crystal & space group & functional & remark & result \\
\hline
amorphous Mg82Ta18 oxide & - & ML-r2SCAN+rVV10 & a learned potential made the glass & material density 4.6 g/cm3 \\
Ga2Si3Pt15Au5 & Pmmm & ML-DFT-r2SCAN & - & bulk modulus B0 210 GPa \\